| Formula | Functional | Remark | Hole barrier [eV] |
|---|---|---|---|
| Fm-3m Ni(100) on Pnma CaZrO3(001) | ML-r2SCAN+rVV10 with HSE06 band edges | this method failed a lab check | 3.94 |